Rough figures, taken from calculations and perturbed at random

At the approximate HSE06 level, a nearest-neighbor pair of a C interstitial and an Al atom occupying a Si site in 4H-SiC shows a binding energy (positive if they attract) (Al_Si(-1) + C_i(-1) → Al_Si–C_i(-2)) of -0.08 eV.
At the approximate HSE06 level, Ba on Hf's site next to La on Hf's site in monoclinic HfO2 in P21/c (remark: the host may rearrange around Ba_Hf–La_Hf(0); the host may rearrange around Ba_Hf(0)) shows a complex binding energy for total charge 0 of -0.01 eV.